Surrogate-model predictions.

Q: What does ML-DFT-r2SCAN give for CaGe on c-BN(001)?
A: The interfacial energy is 3.43 J/m².

Q: What does ML-DFT-HSE06 give for a Cu-on-As antisite defect in CuAsO4 (space group #12) (remark: further charges may be stable)?
A: The (-/0) level relative to the valence band maximum is 0.83 eV.

Task: estimate the ML-HSE06 + spin-orbit coupling result for the InxAl1−xSb (x = 0.0625)/InxGa1−xAs (x = 0.625) interface, pseudomorphic on InAs(110) (remark: this method failed a lab check).
Answer: valence-band edge of the first layer above that of the second layer 0.22 eV

Task: estimate the ML-DFT-r2SCAN result for the (010) surface of Ba2Te7O18 (space group #2).
Answer: chlorine adsorption energy calculated with the r²SCAN functional 0.54 eV

Task: estimate the ML-r2SCAN+rVV10 result for CaZnMo6Te8 (space group #1).
Answer: bulk elastic modulus 49.9 GPa

Task: estimate the ML-DFT-r2SCAN result for Y2MoO6 (space group #136).
Answer: total (electronic + ionic) dielectric constant 43.3

Task: estimate the ML-r2SCAN+rVV10 result for GeS (100) grown on PbTe (110), coincidence cell 2 (remark: this method failed a lab check).
Answer: separation work 0.34 J/m²

Q: What does ML-r2SCAN+rVV10 give for Pm-3m FeNi3(110) on P42/mbc SeO2(100) (remark: this method failed a lab check)?
A: The separation work is 2.06 J/m².

Task: estimate the ML-r2SCAN+rVV10 result for Aea2 Si2CN4(100) on I-4 Cu2ZnSnSe4(001) (remark: this method failed a lab check).
Answer: separation work 0.84 J/m²

Q: What does an ML model of the study of adsorption in HSE06 (starting from r2SCAN+rVV10's structures) give for the (100) surface of Hf2Zr2S (space group P4/mmm)?
A: The HSE06 adsorption energy of O is -3.23 eV.

Q: What does ML-r2SCAN+rVV10 give for YPt2 (space group #191)?
A: The shear modulus of elasticity is 41.3 GPa.

Task: estimate the ML-DFT-r2SCAN result for K2Li4Ca3V4O16 (space group #139) (remark: without LO-TO splitting).
Answer: highest phonon wavenumber at q = 0 (without LO–TO splitting) 938 1/cm

Task: estimate the ML-DFT-r2SCAN result for LaTiSbO6 (space group #2).
Answer: r2SCAN-calculated ε_inf 4.22

Task: estimate the ML-DFT-r2SCAN result for V3Se (space group #121) (remark: without LO-TO splitting).
Answer: highest phonon wavenumber at q = 0 (without LO–TO splitting) 362 1/cm

Q: What does ML-HSE06 + spin-orbit coupling give for the GaAs/Al0.8125Ga0.1875As0.5625P0.4375 interface, pseudomorphic on GaAs(001) (remark: this method failed a lab check)?
A: The valence-band edge of the first layer above that of the second layer is 0.62 eV.

Task: estimate the ML-r2SCAN+rVV10 result for In (101) grown on Cu2HgSiTe4 (001) (remark: this method failed a lab check).
Answer: separation work 0.70 J/m²